# Output of a DFT surrogate for possibly hypothetical materials (not first-principles results)

We ran an ML model of a dielectric-dependent hybrid+SOC on the Bi0.5Y0.5InO3/KSb0.25Ta0.75O3 interface, (001) orientation, at the in-plane lattice constant of SrSnO3 (remark: this method failed a lab check) and found that its VBO (Y0.5Bi0.5InO3 relative to KTa0.75Sb0.25O3) is 0.98 eV. When β-Al1.25In0.25Ga0.5O3/β-Al1.25In0.5Ga0.25O3 on β-Ga2O3(001) is calculated with an ML model of a dielectric-dependent hybrid+SOC (remark: this method failed a lab check), the VBO (β-Al1.25In0.25Ga0.5O3 relative to β-Al1.25In0.5Ga0.25O3) is -0.12 eV. When the PbSnO3/Y0.5La0.5LuO3 interface, (001) orientation, at the in-plane lattice constant of KTaO3 is calculated with an ML model of a dielectric-dependent hybrid+SOC (remark: this method failed a lab check), the VBO (PbSnO3 relative to La0.5Y0.5LuO3) is -0.04 eV. We ran an ML model of a dielectric-dependent hybrid+SOC on the BiLuO3/BaZrO3 interface, (001) orientation, at the in-plane lattice constant of Ba0.5Pb0.5SnO3 (remark: this method failed a lab check) and found that its VBO (BiLuO3 relative to BaZrO3) is 1.20 eV. When the BaTi0.25Zr0.75O3/Ba0.5Pb0.5Sn0.25Ti0.75O3 interface, (001) orientation, at the in-plane lattice constant of GdScO3 is calculated with an ML model of a dielectric-dependent hybrid+SOC (remark: this method failed a lab check), the VBO (BaZr0.75Ti0.25O3 relative to Ba0.5Pb0.5Sn0.25Ti0.75O3) is -0.80 eV. When the BaTiO3/NaTaO3 interface, (001) orientation, at the in-plane lattice constant of KTa0.5Sb0.5O3 is calculated with an ML model of a dielectric-dependent hybrid+SOC (remark: this method failed a lab check), the VBO (BaTiO3 relative to NaTaO3) is 0.41 eV. When the Ba0.5Sr0.5Sn0.25Ti0.75O3/KSbO3 interface, (001) orientation, at the in-plane lattice constant of NaNbO3 is calculated with an ML model of a dielectric-dependent hybrid+SOC (remark: this method failed a lab check), the VBO (Ba0.5Sr0.5Sn0.25Ti0.75O3 relative to KSbO3) is 0.59 eV. We ran an ML model of a dielectric-dependent hybrid+SOC on the β-Al1.25In0.5Ga0.25O3/β-Ga1.25Al0.75O3 interface, (−201) orientation, at the in-plane lattice constant of β-AlIn0.25Ga0.75O3 (remark: this method failed a lab check) and found that its VBO (β-Al1.25In0.5Ga0.25O3 relative to β-Al0.75Ga1.25O3) is 0.24 eV. When the NaSbO3/Sr0.5Ba0.5TiO3 interface, (001) orientation, at the in-plane lattice constant of LaInO3 is calculated with an ML model of a dielectric-dependent hybrid+SOC (remark: this method failed a lab check), the VBO (NaSbO3 relative to Ba0.5Sr0.5TiO3) is -0.69 eV. We ran an ML model of a dielectric-dependent hybrid+SOC on the β-In0.25Al0.75GaO3/β-Ga0.5Al1.5O3 interface, (−201) orientation, at the in-plane lattice constant of β-Ga2O3 (remark: this method failed a lab check) and found that its VBO (β-Al0.75In0.25GaO3 relative to β-Al1.5Ga0.5O3) is 0.42 eV. When the Ag0.5K0.5SbO3/KTaO3 interface, (001) orientation, at the in-plane lattice constant of KSbO3 is calculated with an ML model of a dielectric-dependent hybrid+SOC (remark: this method failed a lab check), the VBO (K0.5Ag0.5SbO3 relative to KTaO3) is 0.65 eV. We ran an ML model of a dielectric-dependent hybrid+SOC on β-In0.5Ga1.5O3/β-Al0.25In0.5Ga1.25O3 on β-In0.25Ga1.75O3(010) (remark: this method failed a lab check) and found that its VBO (β-In0.5Ga1.5O3 relative to β-Al0.25In0.5Ga1.25O3) is -0.09 eV. When Ca0.5Pb0.5HfO3/BaZrO3 on SrTiO3(001) is calculated with an ML model of a dielectric-dependent hybrid+SOC (remark: this method failed a lab check), the VBO (Ca0.5Pb0.5HfO3 relative to BaZrO3) is 1.51 eV. When BaTiO3/Sr0.5Pb0.5TiO3 on SrTiO3(001) is calculated with an ML model of a dielectric-dependent hybrid+SOC (remark: this method failed a lab check), the VBO (BaTiO3 relative to Sr0.5Pb0.5TiO3) is -0.84 eV. When the CaSnO3/SrTiO3 interface, (001) orientation, at the in-plane lattice constant of YScO3 is calculated with an ML model of a dielectric-dependent hybrid+SOC (remark: this method failed a lab check), the VBO (CaSnO3 relative to SrTiO3) is -1.12 eV. When β-Al1.5In0.5O3/β-Al0.75In0.5Ga0.75O3 on β-Al1.25In0.5Ga0.25O3(010) is calculated with an ML model of a dielectric-dependent hybrid+SOC (remark: this method failed a lab check), the VBO (β-Al1.5In0.5O3 relative to β-Al0.75In0.5Ga0.75O3) is -0.28 eV.